Machine-learning estimates, not calculations

[ML-estimated HSE06] alpha-quartz SiO2, interstitial Na next to interstitial O: binding energy at E_F = the conduction band's bottom = 0.89 eV
[ML-HSE06] monoclinic HfO2 in P21/c, interstitial Cu next to interstitial N: charge-conserving binding energy for Cu_i(+1) + N_i(+1) → Cu_i–N_i(+2) = 0.48 eV
[estimated HSE06] MgO in Fm-3m, C on interstitial sites with charge +2, rock-salt: migration barrier = 2.33 eV
[estimated r2SCAN] AlAs, Ga_As–V_As pair [-1], zinc-blende: activation energy for migration = 2.59 eV